Estimated by a model fitted to DFT

1. bulk hexagonal BN, zirconium at a boron site paired with a V_B vacancy: surrogate HSE06 equilibrium binding energy at mid-gap 3.59 eV
2. wurtzite AlN, interstitial Cr atom immediately neighbouring one As atom in place of a host N atom: ML-predicted HSE06 energy released by the reaction As_N(0) + Cr_i(+1) → As_N–Cr_i(+1) 0.45 eV
3. α-Al2O3 in R-3c, oxygen atom at an interstitial site beside calcium at an aluminum site: estimated HSE06 reaction energy gain for Ca_Al(+1) + O_i(+1) → Ca_Al–O_i(+2) 0.97 eV
4. zinc-blende GaAs, Sb occupying one Ga site and an extra Li atom between lattice sites side by side: ML-predicted HSE06 defect-pair binding energy for Sb_Ga(+2) + Li_i(+1) → Sb_Ga–Li_i(+3) -0.67 eV
5. rutile SnO2, one Li atom in an interstitial position directly beside a single Al atom replacing Sn: ML-HSE06 binding energy (positive if they attract) (Al_Sn(-1) + Li_i(+1) → Al_Sn–Li_i(0)) 0.73 eV
6. wurtzite gallium mononitride, complex of a Be atom occupying a Ga lattice site and a vanadium interstitial defect: surrogate HSE pairing energy (Be<sub>Ga</sub><sup>1-</sup> + vanadium<sub>i</sub><sup>1+</sup> ⇌ (Be<sub>Ga</sub>–vanadium<sub>i</sub>)<sup>0</sup>, isolated defects minus complex) 1.48 eV
7. rhombohedral LaAlO3, Re_La substitution next to antimony substituting for lanthanum: surrogate HSE06 binding energy (positive if they attract) (Re_La(+2) + Sb_La(+2) → Re_La–Sb_La(+4)) -0.03 eV
8. tungstenite (WS2) in P63/mmc, Cl substituting for S paired with a V_S vacancy: ML-estimated HSE06 equilibrium binding energy at the valence band's top 0.06 eV
9. cubic Sc2O3, interstitial K and substitutional Mg on the Sc site on neighbouring sites: ML-predicted HSE06 binding energy of the pair in charge state +1 0.38 eV
10. HfZrO4 in Pc, nearest-neighbour configuration of the O_i defect and In at a site normally held by Zr, an ordered alloy: surrogate HSE06 binding energy (positive if they attract) (In_Zr(-1) + O_i(-2) → In_Zr–O_i(-3)) -0.03 eV
11. zinc-blende BAs, first-neighbour pair formed by a single Ge atom replacing B and O substituting for As: ML-HSE06 binding energy (Fermi level at the conduction band's bottom) 1.74 eV
12. monoclinic ZrO2, complex of In on the Zr site and Zn substituting for Zr: ML-estimated HSE06 binding energy (positive if they attract) (Fermi level at the conduction band's bottom) -0.22 eV